{"compound": "rhombohedral germanium telluride (11-20)/Bi2Te2Se(0001) heterojunction", "method": "ML-r2SCAN+rVV10 with HSE06 band edges", "valence offset (film less substrate) [eV]": 0.70}